# Learned estimates of DFT results for known or invented materials (not calculations)

crystal & symmetry & method & energy of the lowest-lying plasmon [eV] \\
\hline
MnGa2 & Pmmm & ML-r²SCAN & 15.4 \\
SrLa2Mn2O7 & I4/mmm & ML-r2SCAN+U & 5.5 \\
Au6RhTe2 & P-62m & ML-r²SCAN & 13.0 \\
Hf3W2NiCu3 & I4mm & ML-r²SCAN & 16.6 \\
Ca2RhAu8 & P4/mmm & ML-r²SCAN & 10.9 \\
LaCe2CoNi2Sb6 & P4/nmm & ML-r²SCAN & 15.1 \\
Ca2Cu9Zn3 & C222 & ML-r²SCAN & 11.4 \\
Nb2Se & C2/c & ML-r²SCAN & 21.6 \\
ErNi2GeB12 & Pmc21 & ML-r²SCAN & 21.2 \\
Ni9GaGe2 & P4/mmm & ML-r²SCAN & 18.4 \\
Al4Zn3Ag3Au14 & I-4m2 & ML-r²SCAN & 10.7 \\
Li12Cd6In & R-3 & ML-r²SCAN & 9.7 \\
K6VP4 & P6_3mc & ML-r2SCAN+rVV10 & 3.1 \\
Y16CoSi31 & Fmm2 & ML-r²SCAN & 16.2 \\
SrHfAl5Ge & Cmcm & ML-r²SCAN & 14.5 \\
Ca3Cu4 & Immm & ML-r²SCAN & 8.0 \\